Surrogate-model predictions for real and hypothetical materials (not first-principles results).

[ML-r2SCAN+U] BiMoF6 (R-3) (remark: without LO-TO splitting): top optical phonon = 556 cm⁻¹
[ML-DFT-HSE06] Pr2Ti4O11 (C2/m) (remark: without LO-TO splitting): top optical phonon = 861 cm⁻¹
[ML-DFT-r2SCAN] Fe2In3 (P-3m1) (remark: without LO-TO splitting): top optical phonon = 217 cm⁻¹
[ML-r2SCAN+U] Fr2CoF4 (I4/mmm) (remark: without LO-TO splitting): top optical phonon = 363 cm⁻¹
[ML-DFT-r2SCAN] Zn2MoO5 (C2) (remark: without LO-TO splitting): top optical phonon = 902 cm⁻¹
[ML-r2SCAN+rVV10] Y3Sc3ZrS8 (R-3m) (remark: without LO-TO splitting): top optical phonon = 341 cm⁻¹
[ML-r2SCAN+rVV10] Ag2Bi2Ga2S3I8 (P-62c) (remark: without LO-TO splitting): top optical phonon = 361 cm⁻¹
[ML-r2SCANh] ZnHgW4Se4S4 (P21) (remark: without LO-TO splitting): top optical phonon = 424 cm⁻¹
[ML-r2SCAN+rVV10] GaBi2Se2I3O10 (Cmc21) (remark: without LO-TO splitting): top optical phonon = 781 cm⁻¹
[ML-HSEsol] Mg3BeS4 (R-3m) (remark: without LO-TO splitting): top optical phonon = 529 cm⁻¹
[ML-r2SCAN+U] ScMg2O5 (Pbam) (remark: without LO-TO splitting): top optical phonon = 938 cm⁻¹
[ML-r2SCAN+U] CeGeSmO5 (P31) (remark: without LO-TO splitting): top optical phonon = 782 cm⁻¹